Estimated by a model fitted to DFT

o-HfO2 (space group Pca21), Cu_Hf substitutional defect and Sr occupying one Hf site on neighbouring sites by ML-predicted HSE06 => binding energy of the pair in charge state 0 1.51 eV